SrCuZn in P-1 by ML-r2SCAN → predicted bandgap energy 0.00 eV
BaSr2Al6 in I4_1/amd, No. 141 by ML-r2SCAN → predicted bandgap energy 0.00 eV